# Learned estimates of DFT results for real and hypothetical materials

With ML-HSE06 with spin–orbit coupling, we obtain for the InP0.5As0.5/In0.375Al0.625As0.6875P0.3125 interface (substrate: InP(001)) (remark: this method failed a lab check) a conduction band offset of In0.375Al0.625As0.6875P0.3125 with respect to InAs0.5P0.5 of 0.7 eV.
Calculations on the GaSb0.625P0.375/Al0.3125In0.6875P interface (substrate: In0.6875Ga0.3125As(001)) with ML-HSE06 with spin–orbit coupling (remark: this method failed a lab check) yield a conduction band offset of In0.6875Al0.3125P with respect to GaP0.375Sb0.625 of 0.1 eV.
Calculations on the In0.3125Ga0.6875As0.75Sb0.25/Al0.875In0.125As interface (substrate: GaAs(001)) with ML-HSE06 with spin–orbit coupling (remark: this method failed a lab check) yield a conduction band offset of In0.125Al0.875As with respect to In0.3125Ga0.6875As0.75Sb0.25 of 0.3 eV.
With ML-HSE06 with spin–orbit coupling, we obtain for the AlP0.0625As0.9375/In0.1875Al0.375Ga0.4375As interface (substrate: GaAs(001)) (remark: this method failed a lab check) a conduction band offset of In0.1875Al0.375Ga0.4375As with respect to AlAs0.9375P0.0625 of 0.1 eV.